# Properties predicted by machine learning for known or invented materials (not first-principles results)

formula, symmetry, theory, effective mass of electrons [mₑ]
K2RaThF8, C2, ML-DFT (r2SCAN), 0.64
AgCu3HfTe4, P-43m, ML-DFT (r2SCAN), 0.89
InIBr2, P-1, ML-r2SCAN+rVV10, 0.80
HgSrSeS, R3m, ML-r2SCAN+rVV10, 0.175
SrZnSiO4, P-3m1, ML-DFT (r2SCAN), 0.45
TlPbCeBr6, P-31c, ML-r2SCAN+U+rVV10, 44
Ba3WO5Cl2, Cmcm, ML-DFT (r2SCAN), 2.70
Cs2TlInSe4, P212121, ML-r2SCAN+rVV10, 0.43
CaPdH6, Cmm2, ML-DFT (r2SCAN), 0.48
NaBiCl4, P21/c, ML-DFT (r2SCAN), 1.16
Mn2SBr2, R3m, ML-r2SCAN+rVV10, 1.56
C30H41KO6Cr, R3m, ML-r2SCAN+rVV10, 21.5
Mn2Al2NiO8, Pmma, ML-r2SCAN+U, 1.91
Sr3O2S, P-3m1, ML-DFT (r2SCAN), 0.51
ordered CaTe0.5Se0.5, Fd-3m, ML-r2SCAN+rVV10, 0.40
AlTe2I, I212121, ML-r2SCAN+rVV10, 0.53
Ge13H7Cl2N2O2, P-1, ML-r2SCAN+rVV10, 1.00
K3AuI2, Immm, ML-r2SCAN+rVV10, 0.78
K2Rb2BaSn2HgSe8, P-1, ML-r2SCAN+rVV10, 0.49
Rb4Hf2(O2)F10, C2/m, ML-r2SCAN+rVV10, 9.7
CaVO3F, I4/mmm, ML-DFT (r2SCAN), 1.27
KZnInF6, P-31c, ML-DFT (r2SCAN), 0.63
NiPSe, Pbcn, ML-r2SCAN+rVV10, 0.85
C18H18N4S4, P-1, ML-r2SCAN+rVV10, 4.3